Surrogate-model predictions for known or invented materials (not calculations)

| Formula | Functional | Valence-band edge of HfO2 above that of Zr3GeO8 [eV] |
|---|---|---|
| HfO2(210) [Pca21] on top of Zr3GeO8(001) [I-42m] | ML-r²SCAN+rVV10 with HSE06 band edges | 0.53 |